* Nb0.9Mg0.1O1.9 in contact with InP: ML-r²SCAN with hybrid band edges (remark: a learned potential made the glass; this method failed a lab check) electron barrier height 1.30 eV
* Hf0.8Ge0.2O1.71N0.19 in contact with GaN: ML-r²SCAN with hybrid band edges (remark: a learned potential made the glass; this method failed a lab check) electron barrier height 1.63 eV
* Si0.9B0.1O0.43N1.01 in contact with GaN: ML-r²SCAN with hybrid band edges (remark: a learned potential made the glass; this method failed a lab check) electron barrier height 2.76 eV
* Lu0.6Y0.4O1.5 in contact with Ge: ML-r²SCAN with hybrid band edges (remark: a learned potential made the glass; this method failed a lab check) electron barrier height 2.64 eV
* Zr0.9Nb0.1O1.49N0.37 in contact with Si: ML-r²SCAN with hybrid band edges (remark: a learned potential made the glass; this method failed a lab check) electron barrier height 0.55 eV
* amorphous Al0.9In0.1O1.5 on monolayer MoS2: ML-r²SCAN with hybrid band edges (remark: a learned potential made the glass; this method failed a lab check) electron barrier height 1.46 eV
* Dy0.7Hf0.3O1.65 in contact with GaN: ML-r²SCAN with hybrid band edges (remark: a learned potential made the glass; this method failed a lab check; 4f levels left out) electron barrier height 1.53 eV
* BeSiO3 in contact with 1L WSe2: ML-r²SCAN with hybrid band edges (remark: a learned potential made the glass; this method failed a lab check) electron barrier height 2.35 eV